ML estimates for possibly hypothetical materials.

Within ML-r2SCAN+rVV10, the ScAlN2(010) [wurtzite (10-10)]/InS(100) interface is found to have a d_min (film–substrate) of 2.2 Å.
Within ML-r2SCAN+rVV10, the BaSi2O5(100)/SrMg2Sb2(0001) interface is found to have a d_min (film–substrate) of 2.0 Å.
the LaLuO3(001)/BaSnO3(110) interface was studied in ML-r2SCAN+rVV10, where its d_min (film–substrate) equals 2.1 Å.
Within ML-r2SCAN+rVV10, the ZrCoBi(110)/Au2O3(010) interface, coincidence cell 2 is found to have a d_min (film–substrate) of 1.9 Å.
the YAg(110)/AgGaSe2(101) interface was studied in ML-r2SCAN+rVV10, where its d_min (film–substrate) equals 2.6 Å.
Within ML-r2SCAN+rVV10, the NiB(010)/HgCdTe2(001) [zincblende (100)] interface is found to have a d_min (film–substrate) of 2.5 Å.
Within ML-r2SCAN+rVV10, the LaZn5(10-10)/K2Pt(111) interface is found to have a d_min (film–substrate) of 2.5 Å.
the HfN(100)/Hf2S(10-12) interface was studied in ML-r2SCAN+rVV10, where its d_min (film–substrate) equals 2.3 Å.
Within ML-r2SCAN+rVV10, the Al(110)/HfSiS(001) interface is found to have a d_min (film–substrate) of 2.5 Å.
Within ML-r2SCAN+rVV10, Fd-3m MgCu2(111) on P6/mmm TaB2(10-11), fit 2 is found to have a d_min (film–substrate) of 2.1 Å.
Within ML-r2SCAN+rVV10, the Ba2ZnSb2(010)/NaAlF4(010) interface is found to have a d_min (film–substrate) of 2.9 Å.
Within ML-r2SCAN+rVV10, the BaF2(110)/AlF3(11-20) interface is found to have a d_min (film–substrate) of 1.8 Å.
Within ML-r2SCAN+rVV10, the TiAl3(001)/BiS2(10-1) interface is found to have a d_min (film–substrate) of 2.3 Å.
Within ML-r2SCAN+rVV10, the PbTe(111)/BiI3(0001) interface is found to have a d_min (film–substrate) of 3.5 Å.
the BaSiO3(001)/BaH2(100) interface was studied in ML-r2SCAN+rVV10, where its d_min (film–substrate) equals 2.4 Å.
the ZrB2(10-11)/MgSb2(010) [Pnnm] interface was studied in ML-r2SCAN+rVV10, where its d_min (film–substrate) equals 2.3 Å.